Approximate values from a learned model for possibly hypothetical materials (not first-principles results).

Pm-3m TiIr3(100) on Pnnm PtO2(110); ML-r2SCAN+rVV10 with HSE06 band edges (remark: this method failed a lab check); electron Schottky barrier 0.90 eV
Ni2CaSb2 in I4/mmm; ML-DFT-r2SCAN; ΔH_f -0.50 eV atom⁻¹
Na2TlCl3 in P4/nmm, (102) surface; ML-DFT-r2SCAN; ionization potential (IP) 5.87 eV
a-Zn-P-Ca-O-N (cation ratio Zn:P:Ca = 80:16:4, N/(N+O) = 0.58); ML-r2SCAN with HSE06's shift (remark: a learned potential made the glass; this method failed a lab check); predicted E_g (Tauc) 2.41 eV
FeGaVO5 in P3m1; ML-PBEsol+U (remark: without LO-TO splitting); highest-frequency Γ mode without LO–TO splitting 805 1/cm
Fm-3m Al(111) on Fm-3m Be2C(111); ML-r2SCAN+rVV10 (remark: this method failed a lab check); separation work 0.87 J/m2
Hf2CuSe4 in Fd-3m; ML-DFT-HSE06; predicted bandgap energy 0.00 eV
amorphous Y68Si27Zr5 oxide; ML-r2SCAN with HSE06's shift (remark: a learned potential made the glass; this method failed a lab check); predicted E_g (Tauc) 5.71 eV
Ru2TaRh in Fm-3m, (331) surface; ML-DFT-r2SCAN; γ_surf 2.65 J/m2
bcc aluminum, dilute Ag dopant; ML-DFT-r2SCAN; E_sol relative to the pure solute element 0.23 eV
IrO2(110)/1L-arsenene junction; ML-r2SCAN+rVV10 with HSE06 band edges (remark: this method failed a lab check); electron Schottky barrier 0.66 eV
Pt15OsSe16 in Fmm2, Se on Pt's site; ML-DFT-HSE06 (remark: further charges may be stable); charge-state transition level (+1/0) referenced to the VBM 0.59 eV
Ti/BeTe(001) stack; ML-DFT-r2SCAN; interfacial energy 0.13 J/m2
LiGeF3 in R3m; ML-DFT-HSE06; predicted bandgap energy 5.91 eV
bilayer ThTe2; ML-r2SCAN+rVV10 (remark: this method failed a lab check); interfacial work of separation 0.255 J/m2
Cu2In3Mn4Sb3S12 in I41/a; ML-r2SCAN+rVV10 (remark: without LO-TO splitting); highest-frequency Γ mode without LO–TO splitting 335 1/cm
(0 0 1) Cu2Pt3Mn2 surface in Pnma; ML-DFT-r2SCAN; DFT-r2SCAN adsorption energy of atomic oxygen 0.45 eV
a-Ge–Si–P–Se (17 at.% Ge, 21 at.% Si, 24 at.% P and 38 at.% Se); ML-r2SCAN+rVV10 (remark: a learned potential made the glass); mass density 3.60 g cm⁻³
(1 1 1) Pt2NiFe3 surface in P4/mmm; ML-DFT-r2SCAN; work function φ 4.63 eV
interface of AlSb0.625As0.375 with Hg0.0625Zn0.25Cd0.6875S0.0625Se0.9375, (001) orientation, at the in-plane lattice constant of InP; ML-HSE06 with spin–orbit coupling (remark: this method failed a lab check); hole barrier from AlAs0.375Sb0.625 into Hg0.0625Zn0.25Cd0.6875S0.0625Se0.9375 1.01 eV
AcKN2H2 in Cm; ML-DFT-r2SCAN; high-frequency dielectric constant ε_∞ (r2SCAN) 4.14
ZnSrRb2H6 in Fm-3m; ML-DFT-r2SCAN; ΔH_f -0.30 eV atom⁻¹
CrGeSbO6 in P42nm; ML-r2SCAN+U and HSE06; static relative permittivity 11.0
CaO2 in Pnnm, neutral Ca vacancy, Ca-rich; ML-DFT-r2SCAN; formation energy E_f 8.71 eV
WCsH2F8 in P-1, at T = 300 K; ML-r2SCAN+U; isotopically pure lattice thermal conductivity 0.62 W/(m·K)
Ca3La2YP4Pt5 in Pmm2; ML-DFT-r2SCAN; K_0 99 GPa
BaZn(BO3)F in P-6, Fe on Zn's site; ML-DD-RSH-CAM (remark: further charges may be stable); charge-state transition level (+1/0) referenced to the VBM 4.49 eV
a-Si-B-O-N (cation ratio Si:B = 62:38, N/(N+O) = 0.13); ML-r2SCAN+rVV10 (remark: a learned potential made the glass); formation energy E_f -2.53 eV atom⁻¹
Pt5V2Mg3 in P63/mmc; ML-DFT-PBEsol; ΔH_f -0.61 eV atom⁻¹
MoRh3/AlGaN2(000-1) stack; ML-r2SCAN with HSE06 band edges (remark: this method failed a lab check); electron Schottky barrier 2.12 eV
interface of Al0.0625Ga0.9375As0.125Sb0.875 with In0.5625Al0.3125Ga0.125As0.875Sb0.125, (001) orientation, at the in-plane lattice constant of GaSb; ML-HSE06 with spin–orbit coupling (remark: this method failed a lab check); hole barrier from Al0.0625Ga0.9375As0.125Sb0.875 into In0.5625Al0.3125Ga0.125As0.875Sb0.125 0.45 eV
a-Ga-B-Al-O-N (cation ratio Ga:B:Al = 56:37:7, N/(N+O) = 0.38); ML-r2SCAN+rVV10 (remark: a learned potential made the glass); mass density 4.01 g cm⁻³